Predictions of a model fitted to DFT for materials that may not exist

Task: estimate the ML-r2SCAN+U result for Mn4CuAg8Pd3F24 (I4/mmm, #139).
Answer: valence-band separation E_v1 − E_v2 within the VBM spin channel 0.03 eV

Q: What does ML-r2SCAN+rVV10 give for CsK9Na3NpZn2Br20 (R-3, #148)?
A: The valence-band separation E_v1 − E_v2 within the VBM spin channel is 0.02 eV.

Task: estimate the ML-r2SCAN+rVV10 result for Li2NpSbTe4 (P21, #4).
Answer: valence-band separation E_v1 − E_v2 within the VBM spin channel 0.07 eV

Task: estimate the ML-r2SCAN+U+rVV10 result for Li2CaMnCl6 (R3).
Answer: valence-band separation E_v1 − E_v2 within the VBM spin channel 0.01 eV

Task: estimate the ML-r2SCAN+U result for CaZn3V4O12 (P-1, #2).
Answer: valence-band separation E_v1 − E_v2 within the VBM spin channel 0.01 eV

Q: What does ML-r2SCAN+U give for NaEuTiO4 (P4/nmm, #129)?
A: The valence-band separation E_v1 − E_v2 within the VBM spin channel is 0.00 eV.

Task: estimate the ML-r2SCAN+U result for CoSnF4 (P21/c, #14).
Answer: valence-band separation E_v1 − E_v2 within the VBM spin channel 0.02 eV

Q: What does ML-r2SCAN+rVV10 give for MgNp2Hg3O5F8 (Pmn21)?
A: The valence-band separation E_v1 − E_v2 within the VBM spin channel is 0.02 eV.

Q: What does ML-r2SCAN+U give for YCr(IO4)2 (P-3m1, #164)?
A: The valence-band separation E_v1 − E_v2 within the VBM spin channel is 0.02 eV.

Q: What does ML-r2SCAN+U+rVV10 give for FeBCl5 (C2/c)?
A: The valence-band separation E_v1 − E_v2 within the VBM spin channel is 0.05 eV.

Task: estimate the ML-r2SCAN+U result for Mn3SnGeBi2F18 (Cc, #9).
Answer: valence-band separation E_v1 − E_v2 within the VBM spin channel 0.04 eV

Task: estimate the ML-r2SCAN+U result for Ni2ZrSnO6 (R3, #146).
Answer: valence-band separation E_v1 − E_v2 within the VBM spin channel 0.00 eV

Q: What does ML-r2SCAN+U give for ZnMn4O8 (R-3m, #166)?
A: The valence-band separation E_v1 − E_v2 within the VBM spin channel is 0.50 eV.

Task: estimate the ML-r2SCAN+rVV10 result for RbCeGe3Se6 (R-3m, #166).
Answer: valence-band separation E_v1 − E_v2 within the VBM spin channel 0.04 eV

Q: What does ML-r2SCAN+U give for Bi2CrRhO6 (P212121)?
A: The valence-band separation E_v1 − E_v2 within the VBM spin channel is 0.01 eV.

Q: What does ML-r2SCAN+U give for Sr2NiTeO6 (I4/m, #87)?
A: The valence-band separation E_v1 − E_v2 within the VBM spin channel is 0.03 eV.

Task: estimate the ML-r2SCAN+U result for ZnNiCr4O8 (F-43m, #216).
Answer: valence-band separation E_v1 − E_v2 within the VBM spin channel 0.00 eV

Task: estimate the ML-r2SCAN+U result for CuCrAlF6 (P-31c).
Answer: valence-band separation E_v1 − E_v2 within the VBM spin channel 0.00 eV

Q: What does ML-r²SCAN give for double perovskite Ba2CaIrO6?
A: The valence-band separation E_v1 − E_v2 within the VBM spin channel is 0.26 eV.

Task: estimate the ML-r²SCAN result for Ca2MnN3 (Cmce, #64).
Answer: valence-band separation E_v1 − E_v2 within the VBM spin channel 0.01 eV

Q: What does ML-r2SCAN+U give for Cr3Sb(AsO4)6 (P1)?
A: The valence-band separation E_v1 − E_v2 within the VBM spin channel is 0.01 eV.

Task: estimate the ML-r2SCAN+U result for Pa2NiGaO6 (R3, #146).
Answer: valence-band separation E_v1 − E_v2 within the VBM spin channel 1.40 eV

Q: What does ML-r2SCAN+U give for Sr2YMn2GaO7 (Cc, #9)?
A: The valence-band separation E_v1 − E_v2 within the VBM spin channel is 0.02 eV.

Q: What does ML-r2SCAN+U give for CoScZrO5 (Pbam, #55)?
A: The valence-band separation E_v1 − E_v2 within the VBM spin channel is 0.00 eV.

Q: What does ML-r2SCAN+rVV10 give for C14H18CoN12O8 (P-1)?
A: The valence-band separation E_v1 − E_v2 within the VBM spin channel is 0.08 eV.

Task: estimate the ML-r2SCAN+U result for AuZn3V4O12 (P-1, #2).
Answer: valence-band separation E_v1 − E_v2 within the VBM spin channel 0.07 eV

Task: estimate the ML-r2SCAN+U result for KNiGd(PO4)2 (P21/c).
Answer: valence-band separation E_v1 − E_v2 within the VBM spin channel 0.00 eV

Task: estimate the ML-r2SCAN+U result for Ca2NiTeO6 (Fm-3m, #225).
Answer: valence-band separation E_v1 − E_v2 within the VBM spin channel 0.03 eV

Task: estimate the ML-r2SCAN+U result for NiTcF6 (R-3).
Answer: valence-band separation E_v1 − E_v2 within the VBM spin channel 0.01 eV

Task: estimate the ML-r²SCAN result for Ba2NbIrO6 (I4/m).
Answer: valence-band separation E_v1 − E_v2 within the VBM spin channel 0.01 eV

Q: What does ML-r²SCAN give for CePaSe4 (I41/amd, #141)?
A: The valence-band separation E_v1 − E_v2 within the VBM spin channel is 0.02 eV.

Task: estimate the ML-r2SCAN+rVV10 result for V6BeBr10 (P-1, #2).
Answer: valence-band separation E_v1 − E_v2 within the VBM spin channel 0.01 eV